Machine-learning estimates, not calculations

| crystal | method | remark | work of separation [J/m^2] |
|---|---|---|---|
| cubic cesium chloride (110) on top of rhombohedral KSmS2 (10-14) | ML-r2SCAN+rVV10 | - | 0.4 |
| cubic silver oxide (110) on top of tetragonal AlInAs2 (100) [zincblende (110)] | ML-r2SCAN+rVV10 | - | 1.94 |
| bcc tungsten (111) on top of CsCl-type NdCd (110) | ML-r2SCAN+rVV10 | - | 3.27 |
| cadmium (0001) bonded to Ca-terminated calcium titanate (010) | ML-r2SCAN+rVV10 | this method failed a lab check: a work of adhesion's change between two substrates | 0.55 |
| PbFCl-type neodymium oxychloride (001) on top of cubic iridium triphosphide (100) | ML-r2SCAN+rVV10 | - | 0.34 |
| Pnma NiSi(011) on P63/mmc Er(10-11) | ML-r2SCAN+rVV10 | - | 3.76 |
| cubic TiRu (110) on top of hexagonal niobium diselenide (0001) | ML-r2SCAN+rVV10 | - | 2.61 |
| AlB2-type yttrium disilicide (10-11) on top of monoclinic Co2Al9 (011) | ML-r2SCAN+rVV10 | - | 1.93 |
| tetragonal Mn2Au (001) on top of rhombohedral LaCuO2 (01-12) | ML-r2SCAN+rVV10 | this method failed a lab check: work of separation | 1.47 |
| R-3m Sb2Te3(0001) on Fm-3m NdN(100) | ML-r2SCAN+rVV10 | - | 0.69 |
| P63/mmc Er(0001) on Im-3m Ta(110) | ML-r2SCAN+rVV10 | - | 3.43 |
| cubic TbHg (110) on top of trigonal Sb2Te (0001) | ML-r2SCAN+rVV10 | - | 1.58 |
| orthorhombic Ag3Sn (001) on top of cubic cesium hydride (110) | ML-r2SCAN+rVV10 | this method failed a lab check: work of separation | 0.74 |
| rhombohedral trinickel diselenide (10-11) on top of rhombohedral B13C2 (01-15) | ML-r2SCAN+rVV10 | - | 2.05 |
| anti-Ruddlesden-Popper Ca4P2O (001) on top of orthorhombic Te2SO7 (010) | ML-r2SCAN+rVV10 | - | 0.32 |
| monoclinic niobium diantimonide (20-1) on top of orthorhombic chromium monoboride (010) | ML-r2SCAN+rVV10 | - | 3 |
| hexagonal magnesium diboride (10-11) on top of hexagonal sodium antimonide (0001) | ML-r2SCAN+rVV10 | this method failed a lab check: work of separation | 0.73 |
| orthorhombic IrGe (001) on top of rhombohedral HgIn (10-14) | ML-r2SCAN+rVV10 | - | 1.88 |
| Fd-3m NdMg2(111) on Pnma PtSi(100) | ML-r2SCAN+rVV10 | - | 3.21 |
| P63mc Ru7B3(11-20) on Fm-3m Ir(111) | ML-r2SCAN+rVV10 | - | 5.03 |
| Pm-3m MgPd(110) on Fm-3m InTe(111) | ML-r2SCAN+rVV10 | - | 1.42 |
| hexagonal Sc5Ge3 (10-10) on top of rhombohedral NaHoS2 (10-14) | ML-r2SCAN+rVV10 | this method failed a lab check: work of separation | 1.5 |
| copper (001) bonded to Sn-terminated strontium stannate (010) | ML-r2SCAN+rVV10 | this method failed a lab check: a work of adhesion's change between two substrates | 1.7 |
| cubic titanium nitride (100) on top of D0a TaNi3 (001) | ML-r2SCAN+rVV10 | - | 2.66 |
| Fm-3m MgO(100) on Pmn21 Cu2HgSiSe4(110) | ML-r2SCAN+rVV10 | - | 0.27 |
| hexagonal neodymium (0001) on top of C15 YPt2 (110) | ML-r2SCAN+rVV10 | - | 3.05 |
| Pm-3m TmMg(110) on P63/mmc MoS2(0001) | ML-r2SCAN+rVV10 | this method failed a lab check: work of separation | 1.58 |
| D0a TaNi3 (010) on top of trigonal bismuth phosphate (10-10) | ML-r2SCAN+rVV10 | this method failed a lab check: work of separation | 1.92 |
| hexagonal hafnium (10-10) on top of monoclinic Ni3Sn4 (100) | ML-r2SCAN+rVV10 | - | 4.14 |
| fcc rhodium (110) on top of orthorhombic calcium bromide (010) | ML-r2SCAN+rVV10 | this method failed a lab check: work of separation | 0.83 |
| tetragonal copper dialuminide (211) on top of hexagonal AuSn (10-10) | ML-r2SCAN+rVV10 | - | 1.68 |
| orthorhombic vanadium monoboride (010) on top of cubic MgRh2O4 (110) | ML-r2SCAN+rVV10 | this method failed a lab check: work of separation | 4.63 |